compound, theory, remark, φBn [eV]
TaN(101̄0) (P6̄m2)/GaGeTe(0001) (R3̄m) interface, ML-r2SCAN+rVV10 with HSE06 band edges, this method failed a lab check, 1.20
Pm-3n Nb3Sn(110) on F-43m NbFeSb(110), ML-r2SCAN+rVV10 with HSE06 band edges, this method failed a lab check, 0.50
C2/m Pt3Si(10-1) on Fm-3m LiBr(100), ML-r2SCAN+rVV10 with HSE06 band edges, this method failed a lab check, 3.60
Pd₃Te₂(010) (Cmcm)/BN(0001) (P6₃/mmc) interface, ML-r2SCAN+rVV10 with HSE06 band edges, this method failed a lab check, 2.99
ScPt₃(100) (Pm3̄m)/AgSbF₆(110) (Ia3̄) interface, ML-r2SCAN+rVV10 with HSE06 band edges, this method failed a lab check, 0.39
Cu(110) (Fm3̄m)/MgO(100) (Fm3̄m) interface, ML-r2SCAN+rVV10 with HSE06 band edges, this method failed a lab check, 3.12
Au(110) (Fm3̄m)/HfSe₃(001) (P2₁/m) interface, ML-r2SCAN+rVV10 with HSE06 band edges, this method failed a lab check, 0.15
CuAu₃(110) (Pm3̄m)/HgCdTe₂(001) (P4̄m2) [zincblende (100)] interface, ML-r2SCAN+rVV10 with HSE06 band edges, this method failed a lab check, -0.20
Fm-3m Al(111) on Cc Cu2GeSe3(010), ML-r2SCAN+rVV10 with HSE06 band edges, this method failed a lab check, -0.01
Fm-3m Ag(100) on Ibam Ba2ZnSb2(010), ML-r2SCAN+rVV10 with HSE06 band edges, this method failed a lab check, 0.16
MoB₂(101̄4) (R3̄m)/Li₃Sb(111) (Fm3̄m) interface, ML-r2SCAN+rVV10 with HSE06 band edges, this method failed a lab check, 0.72
W(100) (Im3̄m)/CsHgF₃(100) (Pm3̄m) interface, ML-r2SCAN+rVV10 with HSE06 band edges, this method failed a lab check, -0.25
Ir(110) (Fm3̄m)/BN(110) (F4̄3m) interface, ML-r2SCAN+rVV10 with HSE06 band edges, this method failed a lab check, 3.33
CuAl₂(101) (I4/mcm)/SrMnO₃(111) (Pm3̄m) interface, ML-r2SCAN+rVV10 with HSE06 band edges, this method failed a lab check, 0.17
MnAl(201) (P4/mmm)/Cu₂SnS₃(010) (Cc) interface, ML-r2SCAN+rVV10 with HSE06 band edges, this method failed a lab check, -0.09
Pd₂Si(101̄0) (P6̄2m)/Ge₄As₂Te₇(0001) (R3̄m) interface, ML-r2SCAN+rVV10 with HSE06 band edges, this method failed a lab check, 0.09